Sr5Y5Zr10Ni2W3 (P-3m1, no. 164); ML-r²SCAN; formation enthalpy 0.04 eV per atom
tetragonal TaTe4(100) contact to rhombohedral LaSb5O12(10-14); ML-r2SCAN+rVV10 with HSE06 band edges (remark: this method failed a lab check); electron injection barrier 2.22 eV